Wherever a method is named below, the value is a machine-learned estimate of what it would give, not a calculation or measurement. Some random noise has been added.

Note that the surrogate HSE06 pair dissociation energy (energy needed to split the neutral pair into isolated neutral defects) for one O atom in an interstitial position and a vacant Si site on neighbouring sites in SiGe, ordered as zinc blende (the real alloy is random) is about 1.29 eV.
Entry for substitutional Sb on the Si site at the interface of Sb on SiGe(001) (remark: an idealized interface): surrogate r2SCAN best-site segregation energy = about -0.7 eV.
The surrogate HSE06 neutral binding energy (referenced to the two isolated neutral defects, positive if pairing is favoured) for the 1NN complex of P occupying one As site with In substituting for Al in AlAs (F-43m) is 0.4 eV.
In the surrogate r2SCAN+rVV10 description of Ta-ended tungsten carbide-type TaN(10-12) covered first with 3.5 Zr atoms per square nanometre and then with W(110) (remark: this method has passed no lab check, and failed one on pairs that react), the relaxed separation work is about 4.7 J/m².
Question: For a vacancy with two Se and two Mg on neighbouring lattice sites in Ge (remark: all defects neutral), what is the total binding energy in surrogate HSE06? Answer: about 6.7 eV.
The surrogate HSE06 number for the cluster binding energy (isolated neutral vacancy and dopants minus the neutral cluster) of the AlSb2V complex in silicon is 5.1 eV.
Here the impurity-modified work of separation for Ag(111) on B-ended aluminium diboride-type TaB2(0001) with 0.44 ML of N between them (remark: this method has passed no lab check, and failed one on pairs that react) is given by surrogate r2SCAN+rVV10 as 1.7 J/m².
For one Pd atom in an interstitial position at the plane of contact between WNi4 and Si(001) (remark: an idealized interface), surrogate r2SCAN gives the bulk-to-interface segregation energy as -1.6 eV.
According to surrogate HSE06, the defect binding energy (pair and separate parts all uncharged, positive means bound) for hexagonal La2O3 with Ag at a site normally held by La sitting right next to a single Ru interstitial equals 5.0 eV.
Evaluating the relaxed work of adhesion for an interface holding Cl at a coverage of 1.27 ML between In(101) and baddeleyite-type ZrO2(001) (remark: this method failed a lab check: a work of adhesion's change between two substrates) with surrogate r2SCAN+rVV10 gives 0.5 J/m2.
Using surrogate HSE06, we find that the neutral complex binding energy for the F-on-Si substitution in the first coordination shell of a single Se atom replacing Si in SiGe, ordered as zinc blende (the real alloy is random) is 1.4 eV.
For a substitutional Al atom at the SiGe(001) face beneath a layer of Hf2Si (CuAl2 type) (remark: an idealized interface), the segregation energy (final minus initial energy as the dopant leaves the semiconductor interior for the best interface site) at the surrogate r2SCAN level of theory is -0.7 eV.
If surrogate HSE06 is used for the complex formed when the Al_i defect joins the S2V complex in germanium (remark: all defects neutral), the resulting interstitial-to-cluster binding energy is 3.9 eV.
